Estimates, from a fitted model

# ML-estimated band gap [eV]; ML-estimated bulk modulus [GPa]; ML-estimated rigidity modulus [GPa]; ML-estimated average volume per atom [Å³]; ML-estimated thermal conductivity [W/(cm K)]
Mg2Ge0.09Si0.91: 0.8 55 48 21 0.048
Pr4S2.8As0.2O4: 2.8 97 44 18.9 0.022
TlSb3Cl18: 2.5 9.1 4.7 30 0.008
Cu2Si0.94O0.06ZnS4: 3.0 94 35 18.2 0.020
Zn3Cs2Se4: 3.2 26.3 14 29 0.008
Y2Te3O12: 3.5 124 68 12.7 0.040
Gd2Ge2S2O5: 3.7 101 43 16.0 0.025
Ga0.98Cu1.02Se2.65: 1.3 49.2 22 22 0.028
Bi2Se2S: 0.40 44.0 21 28 0.011
SnRb2S3: 2.9 17.9 8.0 32 0.009
KVCuO4: 1.8 53 26 14.1 0.024
ZrBa2Te2Se2: 0.71 45.7 22 33 0.0068
In0.9Tl8.1CeTe6 (I4/m, no. 87): 0.54 29.3 15 32 0.0042
Lu0.6Yb0.4VO4: 3.6 146 56 12.9 0.048
CuIn0.5Ga0.5O2: 2.2 166 50 12.4 0.056
Ga1.95Cu0.07S2.93: 2.7 48.9 25 21 0.028